Machine-learning estimates, not calculations

| crystal | symmetry | case | functional | remark | result |
|---|---|---|---|---|---|
| 4H-SiC | - | Pd<sub>C</sub>–Cu<sub>i</sub> complex | ML-estimated DFT-HSE06 | - | binding energy (positive if they attract) (Pd_C(-1) + Cu_i(+1) → Pd_C–Cu_i(0)) 1.3 eV |
| HfO2 | Pca21 | interstitial F next to interstitial Mn | estimated DFT-HSE06 | shallow levels aren't counted | transition level above valence band (+1/0) 3.02 eV |
| α-Al<sub>2</sub>O<sub>3</sub> | R-3c | V<sub>O</sub>–Co<sub>i</sub> complex | ML-DFT-HSE06 | - | binding energy (positive if they attract) (v_O(0) + Co_i(-1) → v_O–Co_i(-1)) 2.31 eV |